Values estimated by a neural network for materials that may not exist (not calculations)

NNi5Si3 (space group Pnma), (100) facet | an ML model of the study of adsorption in HSE06 (starting from r2SCAN's structures) | adsorption energy of H by HSE06: -0.66 eV